Estimates, from a fitted model

For each compound: ML-estimated fundamental band gap [eV]; ML-estimated formation enthalpy [eV/atom]; ML-estimated bulk modulus [GPa]
NaCu3SbSe4, 1.10, -0.41, 40.7
Gd3Si2SBr3O10, 5.28, -2.9, 71
Fe0.04As1.96S3, 2.19, -0.18, 14.8
SiCd3O3, 2.15, -1.7, 86
GaAsAl4Se9, 2.16, -0.8, 31.8
Ga2Si0.7Ge0.3PbSe6, 2.10, -0.62, 34.9
RbGd2Ag3S5, 2.24, -1.3, 53
BaGa4Sb4S, 0.70, -0.56, 51
HfS1.05Se0.95, 1.53, -1.6, 37.5
Ga(ClO3)3, 6.68, -0.38, 21.6
Ca1.6Ba0.4TaScO6, 4.56, -3.5, 162
GePbSe3, 1.56, -0.41, 28.5
YFeIn3S7, 1.27, -1.0, 61
Sr4Mg4AsN7, 2.12, -0.80, 81
Sr2GdBiO6, 2.69, -2.7, 125
WO0.1S0.9Br4, 1.80, -0.61, 11.9